Estimates, from a fitted model

# ML-estimated band gap [electron volts]; ML-estimated melting point T_m [kelvin]; ML-estimated ΔH_f [eV per atom]; ML-estimated mean atomic volume [Å^3]
Hg2Y3Ce3S6Br8: 2.44 1200 -2.0 28.1
InAs0.73P0.27: 0.60 1200 -0.32 27.2
molybdenum tungsten selenide (Mo1.2W0.8Se4) (#194): 1.55 1500 -0.73 20.2
KAgSiSe3: 2.38 890 -0.77 26.9
Ga4Se7Sr (#7): 2.76 1300 -1.0 25.4
yttrium lithium thallium bromide (YLiTl2Br6): 3.82 760 -1.6 31.1
Cd2In2S5: 2.50 1200 -0.72 23.9
RuCBr7: 1.97 390 -0.18 30.0
Cu7GeSe5Br: 1.32 1100 -0.28 19.36
Ag2Cr3MnSe8S: 0.48 1100 -0.55 20.4
TbNa3Te3: 1.97 1200 -1.3 31.4
BiPMg4O8: 4.11 1600 -2.7 11.75
ZrHf0.7Sn0.3O4: 5.09 2300 -3.5 11.62
thallium mercury chloride (Tl4HgCl6): 3.16 570 -1.0 29.3
Ga0.9Sb1.1Se0.3: 0.63 860 -0.31 27.9
ScHf3BaSi4N11: 3.56 2300 -1.6 12.58
Li0.95Na0.05Zn2GaO4: 3.97 1800 -2.1 11.59
Ag2HgGe0.4Sn0.6S4: 1.57 1100 -0.30 23.5
CaSCr4O16: 2.21 760 -1.8 15.05
ScCu3O3: 2.17 1500 -1.7 12.03
SrGe4Se9: 2.05 970 -0.61 26.9
ZnC2O2N2: 4.98 700 -0.63 12.79
lanthanum gallium aluminum sulfide (La3Ga0.08Al0.92S6): 2.88 1800 -2.2 24.1
ordered RbTe0.5S1.5: 2.26 750 -0.8 32.7
NaZrCuSe3: 1.01 1200 -1.2 22.0
holmium niobium tantalum oxide (HoNb0.08Ta0.92O4): 4.89 2200 -3.6 12.20
Zn2Sn0.08Ge0.92S4: 3.03 1300 -0.79 21.3
neodymium manganese zinc oxide (Nd2MnZnO6) (#14): 2.07 1900 -2.9 11.60
holmium zirconium sulfide (Ho2ZrS5): 1.54 1800 -2.1 19.83
strontium europium aluminum oxide (Sr3.99Eu0.01Al14O25): 6.26 2200 -3.5 12.74
lithium rubidium lanthanum chloride (LiRb2LaCl6) (#225): 7.10 960 -2.5 29.3
Tb2GeO4: 3.54 1900 -3.2 14.98